crystal; symmetry; theory; result
Sc₃NbTe₈ (scandium niobium telluride); R3̄m, #166; ML-r²SCAN+rVV10; Drude plasma energy ħΩ_p 2.48 eV
ordered PTe₁.₅S₀.₅; C2/m, #12; ML-r²SCAN+rVV10; Drude plasma energy ħΩ_p 2.97 eV
intermetallic Sr₁₁Ga₄Sn₃; I4₁/amd, #141; ML-r2SCAN meta-GGA; Drude plasma energy ħΩ_p 1.29 eV
Sc₆C₅ (scandium carbide); C2/m, #12; ML-r2SCAN meta-GGA; ħω_p (r²SCAN) 2.03 eV
intermetallic Zr₂AgCd₂; C2/m, #12; ML-r2SCAN meta-GGA; Drude plasma energy ħΩ_p 3.30 eV
intermetallic ScPt₂Au; I4/mmm, #139; ML-r2SCAN meta-GGA; Drude plasma energy ħΩ_p 5.00 eV
Zr₂Ni₆C (zirconium nickel carbide); P4/mmm, #123; ML-r2SCAN meta-GGA; Drude plasma energy ħΩ_p 2.76 eV
Y2Ni3ZnGa4; P-4m2; ML-r2SCAN meta-GGA; Drude plasma energy ħΩ_p 4.98 eV
intermetallic Ta₆Ti₈Al₇Au; Imm2, #44; ML-r2SCAN meta-GGA; Drude plasma energy ħΩ_p 2.02 eV
DyFe₂Si₂ (dysprosium iron silicide); I4/mmm, #139; ML-r2SCAN meta-GGA; Drude plasma energy ħΩ_p 4.08 eV
LaPtIn6; P4/mmm; ML-r2SCAN meta-GGA; Drude plasma energy ħΩ_p 4.33 eV
La₃Cu₄P₄F₂; I4/mmm, #139; ML-r2SCAN meta-GGA; Drude plasma energy ħΩ_p 2.12 eV
intermetallic OsCoRh₆; P4/mmm, #123; ML-r2SCAN meta-GGA; Drude plasma energy ħΩ_p 5.25 eV
intermetallic BaIr₂Ru₉; P6/mmm, #191; ML-r²SCAN, from the Fermi surface; mean plasma energy ħω_p 4.48 eV
intermetallic Zr₃Sc₁₂Pd₅Au₁₆; P3m1, #156; ML-r2SCAN meta-GGA; Drude plasma energy ħΩ_p 2.53 eV
intermetallic Zr₂Rh₄In₃; C2/m, #12; ML-r2SCAN meta-GGA; Drude plasma energy ħΩ_p 3.16 eV